# Neural-network predictions (not first-principles results)

ML-GW (G₀W₀@HSE06) predicts that Al₉Pt₃O₂ (#164) has an estimated band-gap energy of 0.16 eV.
ML-DFT-HSE06 predicts that Na2UTeO7 (P1) has an estimated band-gap energy of 3.81 eV.
ML-DFT-r2SCAN predicts that a solid solution of molybdenum in rhodium at a temperature of 800 K has a ΔG_seg (bulk → GB) of -0.16 eV.
ML-DFT-r2SCAN predicts that crystalline RuTa on amorphous HfO2 (remark: a learned potential made the glass; this method failed a lab check) has a Φm,eff of 4.02 eV.